crystal, symmetry, method, mean sound velocity vm [km/s]
Ti4Fe7P3Pd, P-62m, ML-DFT-r2SCAN, 3.91
HfMg6In, P4/mmm, ML-DFT-r2SCAN, 3.02
MnSr5S4, P4/mmm, ML-DFT-r2SCAN, 3.16
SrSiPdIn5, Imm2, ML-DFT-r2SCAN, 2.19
FeSiO, C2/c, ML-r2SCAN+rVV10, 3.87
Sr6NiBi, I4/mmm, ML-DFT-r2SCAN, 1.93
Fe(SbCl4)2, C2/m, ML-r2SCAN+U+rVV10, 1.69
Cr18GaRh3O2, Imm2, ML-DFT-r2SCAN, 3.77
Ca8FeN2, C2/m, ML-r2SCAN+rVV10, 2.73
TbPd2Sn, Fm-3m, ML-DFT-r2SCAN, 1.68
KTaAg2Te3Se4, P4mm, ML-r2SCAN+rVV10, 1.50
Th5Ge4As, P-1, ML-DFT-r2SCAN, 2.60
YAgTh4O8, R3m, ML-DFT-r2SCAN, 2.47
Rb4UNp3S8, R-3m, ML-r2SCAN+rVV10, 2.43
Fe3SnS6, P-421m, ML-r2SCAN+U, 2.58
Al4Cu6Ni3Pd9Rh4, P21/m, ML-DFT-r2SCAN, 2.89
In2Sb2Mo4S3, R-3m, ML-DFT-r2SCAN, 2.48
SbH4I, P-31c, ML-r2SCAN+rVV10, 1.44
Zr4GaC2Sb, P-6m2, ML-DFT-r2SCAN, 3.76
TiAsNi2, P4/mmm, ML-DFT-r2SCAN, 3.18
AcHfNbO6, P-31c, ML-DFT-r2SCAN, 3.09
Sr2ZnGa7, P-4m2, ML-DFT-r2SCAN, 2.65
ZnCu2Sn2Au, F-43m, ML-DFT-r2SCAN, 1.82
Mg2VCN, P-42m, ML-DFT-r2SCAN, 5.84
C20H15Br2NO, P-1, ML-r2SCAN+rVV10, 1.86
VCuGe2, P4/nmm, ML-DFT-r2SCAN, 3.52
KGd2H2S2, P63/mmc, ML-DFT-r2SCAN, 2.92
Sr4Pt12Ga, Im-3m, ML-DFT-r2SCAN, 1.95
Al2VGaSi4N2, Cm, ML-DFT-r2SCAN, 5.36
Mg3Zn2Al, P4/mmm, ML-DFT-r2SCAN, 2.93
La5CaIn6, Immm, ML-DFT-r2SCAN, 2.03
YAuIn, Pnma, ML-DFT-r2SCAN, 2.24